Values estimated by a neural network.

| crystal | symmetry | method | optical dielectric constant |
|---|---|---|---|
| SrNi2Rh(PO4)3 | Pma2 | ML-r²SCAN+U and PBEsol+U | 3.72 |